Formula & Space group & System & Method & Barrier height for migration [eV] \\
\hline
Ca2Ta2O7 & Fd-3m & Ca migration by the vacancy mechanism, charge: 2, path: the easiest & ML-HSE06 on a learned potential's paths & 2.02 \\
Sr8Ag & I4/mmm & Ag migration by the vacancy mechanism, path: the easiest & ML-r²SCAN on a learned potential's paths & 1.10 \\
ClFYb & P4/nmm & migration of the F vacancy, ion charge: -1, path: the easiest & ML-HSE06 on a learned potential's paths & 1.00 \\
O$_{7}$Si$_{2}$Tm$_{2}$ & P2$_{1}$/c & diffusion of interstitial Tm, ion charge: 3, path: the easiest & ML-r²SCAN on a learned potential's paths & 1.53 \\
CaKO$_{9}$Ta$_{3}$ & P$\bar{6}$c2 & diffusion of interstitial K, ion charge: 1, path: the easiest & ML-HSE06 on a learned potential's paths & 1.27 \\
CsKO$_{3}$Sn & Cmcm & migration of the O vacancy, ion charge: -2, path: the easiest & ML-HSE06 on a learned potential's paths & 0.58 \\
AcCuP$_{2}$Zn & P3m1 & migration of the Zn vacancy, ion charge: 3, path: the easiest & ML-r²SCAN on a learned potential's paths & 1.24 \\
NaO$_{3}$Ta & R3c & diffusion of interstitial Na, ion charge: 1, path: the easiest & ML-r²SCAN on a learned potential's paths & 0.48 \\